Surrogate-model predictions

estimated r²SCAN+rVV10 predicts that MgI2 (0001) deposited on SiO2 (001) (I-42d) has a work per unit area to separate the interface into two free surfaces of 0.19 J/m2.
estimated r²SCAN+rVV10 gives RbNdSe2 (0001) deposited on SiC (110) (F-43m) a work per unit area to separate the interface into two free surfaces of 0.41 J/m2.
estimated r²SCAN+rVV10 gives Pb (001) on a wurtzite-structured AlN (11−20) substrate (remark: this method failed its lab check) a reversible work per unit area to separate the interface into two free surfaces of 0.68 J/m2.
estimated r²SCAN+rVV10 predicts that Cmcm YGe3(021) on Fm-3m Pt(110) has a work per unit area to separate the interface into two free surfaces of 4.3 J/m2.
estimated r²SCAN+rVV10 predicts that V3Sn (110) deposited on LaBi (100) has a work per unit area to separate the interface into two free surfaces of 2.11 J/m2.
estimated r²SCAN+rVV10 predicts that YSe (100) deposited on NdB3O6 (10-1) (remark: this method failed a lab check: work of separation) has a work per unit area to separate the interface into two free surfaces of 0.78 J/m2.
estimated r²SCAN+rVV10 predicts that K (110) on a MnP-structured NiGe (111) substrate (remark: this method has passed no lab check, and failed one on pairs that react) has a reversible work per unit area to separate the interface into two free surfaces of 1.2 J/m2.
estimated r²SCAN+rVV10 gives P21/c Pb2O3(10-1) on P42/mnm MnO2(100) a work per unit area to separate the interface into two free surfaces of 1.18 J/m2.
estimated r²SCAN+rVV10 predicts that TaIr3 (100) deposited on WO3 (001) (remark: this method failed a lab check: work of separation) has a work per unit area to separate the interface into two free surfaces of 1.7 J/m2.
estimated r²SCAN+rVV10 gives NaYS2 (10-11) deposited on InSe (0001) (P63/mmc) a work per unit area to separate the interface into two free surfaces of 0.23 J/m2.
estimated r²SCAN+rVV10 predicts that Y2BiO2 (101) deposited on MoSi2 (110) has a work per unit area to separate the interface into two free surfaces of 1.34 J/m2.
estimated r²SCAN+rVV10 predicts that Ti5Te4 (110) deposited on MoO3 (100) (remark: this method failed a lab check: work of separation) has a work per unit area to separate the interface into two free surfaces of 0.97 J/m2.